Machine-learning estimates, not calculations

formula; symmetry; case; theory; result
4H-SiC; -; Mg_Si-B_Si complex; estimated HSE06; pairing energy for (B_Si-Mg_Si)[0] from B_Si[−1] + Mg_Si[+1] (> 0 is attractive) 0.87 eV
orthorhombic HfO2; Pca2_1; diffusion of interstitial chromium, polar orthorhombic, doubly positive; ML-r2SCAN; migration barrier 2.72 eV